{"compound": "a-Si0.53Ca0.47O0.53N0.67", "method": "ML-r2SCAN+rVV10", "remark": "a learned potential made the glass", "formation energy relative to the pure elements [eV per atom]": -2.13}
{"compound": "a-SiO2–BaO–Nb2O5 (58.2 mol% SiO2, 36 mol% BaO, 5.8 mol% Nb2O5)", "method": "ML-r2SCAN+rVV10", "remark": "a learned potential made the glass", "formation energy relative to the pure elements [eV per atom]": -3.12}